# Approximate values from a learned model for real and hypothetical materials

La4Mg3Al2Ga3 (space group P4mm); ML-r²SCAN (remark: probably metallic, and in good metals electrons carry most of the heat); κ_min 0.608 W/(m·K)
Y3MgNi (space group C2/m); ML-r²SCAN (remark: probably metallic, and in good metals electrons carry most of the heat); κ_min 0.527 W/(m·K)
GeTaSe4 (space group C2/m); ML-r²SCAN+rVV10 (remark: probably metallic, and in good metals electrons carry most of the heat); κ_min 0.466 W/(m·K)
Ag5(NO4)Se (space group P4/nmm); ML-r²SCAN; κ_min 0.575 W/(m·K)
copper diselenide (space group C2/m); ML-r²SCAN (remark: probably metallic, and in good metals electrons carry most of the heat); κ_min 0.538 W/(m·K)
Si4H4MnN2O6S2 (space group C2/c); ML-r²SCAN+rVV10; κ_min 1.11 W/(m·K)
YFeNi6 (space group P4/mmm); ML-r²SCAN (remark: probably metallic, and in good metals electrons carry most of the heat); κ_min 1.19 W/(m·K)
La4Dy2CoPdAu2 (space group P4/mmm); ML-r²SCAN (remark: probably metallic, and in good metals electrons carry most of the heat); κ_min 0.364 W/(m·K)
La5Rh4 (space group C2/m); ML-r²SCAN (remark: probably metallic, and in good metals electrons carry most of the heat); κ_min 0.378 W/(m·K)
Ti4Mn5Ni5Os6 (space group P2_1/m); ML-r²SCAN (remark: probably metallic, and in good metals electrons carry most of the heat); κ_min 1.12 W/(m·K)
Cu3Ga (space group Cmm2); ML-r²SCAN (remark: probably metallic, and in good metals electrons carry most of the heat); κ_min 1.00 W/(m·K)
K3TlI2F4 (space group P21/c); ML-r²SCAN; κ_min 0.352 W/(m·K)
Mg4Zn2In3Cu3 (space group P-31m); ML-r²SCAN (remark: probably metallic, and in good metals electrons carry most of the heat); κ_min 0.651 W/(m·K)
Ca2NiF6 (space group P2_1/c); ML-r²SCAN; κ_min 1.01 W/(m·K)
Nb6Se13 (space group C2/m); ML-r²SCAN+U (remark: probably metallic, and in good metals electrons carry most of the heat); κ_min 0.487 W/(m·K)
RhSn4S8 (space group R-3m); ML-r²SCAN (remark: probably metallic, and in good metals electrons carry most of the heat); κ_min 0.694 W/(m·K)
CdNi7Cl16 (space group R-3m); ML-r²SCAN+U+rVV10; κ_min 0.591 W/(m·K)
Li2CdSiTe4 (space group I-42m); ML-r²SCAN; κ_min 0.370 W/(m·K)
Ba2LaAg5Se6 (space group R32); ML-r²SCAN; κ_min 0.425 W/(m·K)
BaPd2Be4 (space group P-6); ML-r²SCAN (remark: probably metallic, and in good metals electrons carry most of the heat); κ_min 0.798 W/(m·K)
YbMg2AlCo9 (space group P-42m); ML-r²SCAN (remark: probably metallic, and in good metals electrons carry most of the heat); κ_min 0.98 W/(m·K)
Ti3Fe2Zn (space group P4/mmm); ML-r²SCAN (remark: probably metallic, and in good metals electrons carry most of the heat); κ_min 1.20 W/(m·K)
La3Rh4In2 (space group C2/m); ML-r²SCAN (remark: probably metallic, and in good metals electrons carry most of the heat); κ_min 0.482 W/(m·K)
C20H20Cl2MnY4O2 (space group P-1); ML-r²SCAN+rVV10; κ_min 1.03 W/(m·K)
TiTa2Ir (space group P4_2/mmc); ML-r²SCAN (remark: probably metallic, and in good metals electrons carry most of the heat); κ_min 0.90 W/(m·K)
CaY3Zn4 (space group P4/mmm); ML-r²SCAN (remark: probably metallic, and in good metals electrons carry most of the heat); κ_min 0.679 W/(m·K)
SrYCuTe2N (space group Cmcm); ML-r²SCAN+rVV10 (remark: probably metallic, and in good metals electrons carry most of the heat); κ_min 0.548 W/(m·K)
MoCo2B2 (space group I4/mmm); ML-r²SCAN (remark: probably metallic, and in good metals electrons carry most of the heat); κ_min 2.26 W/(m·K)
Si7Ni8Te7Au7O49 (space group Pmc2_1); ML-r²SCAN; κ_min 1.14 W/(m·K)
Y4Ga13FeCo6Cu6 (space group Amm2); ML-r²SCAN (remark: probably metallic, and in good metals electrons carry most of the heat); κ_min 0.96 W/(m·K)
Ca9In3Se2 (space group P-3m1); ML-r²SCAN+rVV10 (remark: probably metallic, and in good metals electrons carry most of the heat); κ_min 0.497 W/(m·K)
Sm2DyMo3C2N4 (space group Pmma); ML-r²SCAN (remark: probably metallic, and in good metals electrons carry most of the heat); κ_min 1.49 W/(m·K)